Machine-learning estimates, not calculations

* ZnSe in F-43m, Nb migration by the vacancy mechanism, zinc-blende, on Zn's site, paired with a vacancy of Zn, charge +1: ML-predicted r²SCAN migration barrier 1.72 eV
* β-Ga2O3, interstitial As (As_i) diffusion, singly positive: ML-predicted r²SCAN migration barrier 0.48 eV
* zincblende InP, interstitial Ba (Ba_i) diffusion, doubly positive: surrogate HSE migration barrier 1.34 eV
* Al2O3 in R-3c, Bi migration by the interstitial mechanism, corundum, charge +1: ML-estimated r²SCAN migration barrier 1.96 eV